# Approximate values from a learned model for known or invented materials (not first-principles results)

Formula, Method, n-type Schottky barrier [eV]
CuAu(101) on Al2SiO5(101) (andalusite structure), ML-r²SCAN+rVV10 with HSE06 band edges, 3.1
V (110)–BaO (001) interface, ML-r²SCAN+rVV10 with HSE06 band edges, -0.1
Hf (0001)–SrO (110) interface, ML-r²SCAN+rVV10 with HSE06 band edges, 0.5
RuAl (110)–Nb2O5 (111) interface, ML-r²SCAN+rVV10 with HSE06 band edges, 0.6
Rh(001) on Sc2O3(110) (bixbyite structure), ML-r²SCAN+rVV10 with HSE06 band edges, 2.6
Sr(111) on WO3(010) (monoclinic tungsten trioxide structure), ML-r²SCAN+rVV10 with HSE06 band edges, -0.1
CuPd (110)–rutile-type GeO2 (101) interface, ML-r²SCAN+rVV10 with HSE06 band edges, 0.8
K (110)–β-gallia-type Ga2O3 (010) interface, ML-r²SCAN+rVV10 with HSE06 band edges, 0.5
Ag (001)–Al-terminated LiAlO2 (101) interface, ML-r²SCAN+rVV10 with HSE06 band edges, 3.3
Zn(0001) on ZnWO4(010) (wolframite structure), ML-r²SCAN+rVV10 with HSE06 band edges, 0.5
Sb (0001)–Y2O3 (110) interface, ML-r²SCAN+rVV10 with HSE06 band edges, 3.2
Al (001)–LiF (001) interface, ML-r²SCAN+rVV10 with HSE06 band edges, 5.4
W (110)–SrO-terminated SrTiO3 (001) interface, ML-r²SCAN+rVV10 with HSE06 band edges, 0.1
Pd (001)–MoO3 (100) interface, ML-r²SCAN+rVV10 with HSE06 band edges, 0.4
Ru (0001)–Ta2O5 (100) interface, ML-r²SCAN+rVV10 with HSE06 band edges, 1.2
Na (110)–corundum-type Ga2O3 (11−20) interface, ML-r²SCAN+rVV10 with HSE06 band edges, 0.1
Ag (001)–LiNbO3 (11−20) interface, ML-r²SCAN+rVV10 with HSE06 band edges, 0.7
Tl (0001)–corundum-type Al2O3 (01−12) interface, ML-r²SCAN+rVV10 with HSE06 band edges, 3.7
Ce (001)–LaInO3 (001) interface, ML-r²SCAN+rVV10 with HSE06 band edges, 0.6
Rh(111) on TeO2(100) (paratellurite structure), ML-r²SCAN+rVV10 with HSE06 band edges, 2.1
Nb (110)–Li3PO4 (010) interface, ML-r²SCAN+rVV10 with HSE06 band edges, 3.3
Cu3Au (111)–Li3PO4 (110) interface, ML-r²SCAN+rVV10 with HSE06 band edges, 4.9
Ga (010)–CaTiO3 (100) interface, ML-r²SCAN+rVV10 with HSE06 band edges, 0.1
Os (0001)–ZnF2 (100) interface, ML-r²SCAN+rVV10 with HSE06 band edges, 2.2